Surrogate-model predictions

{"compound": "baddeleyite-type hafnium oxide", "system": "Kᵢ-Ni_{Hf} associate", "method": "ML-estimated HSE06", "remark": "shallow levels aren't counted", "E(0/−) - E_VBM [eV]": 1.46}